## tetragonal Al2 Cu4 La1 Ti1 (space group P4/mmm)
ML-DFT (r2SCAN) results
resistivity–mean free path product along the best axis: 16.6 ×10⁻¹⁶ Ω m²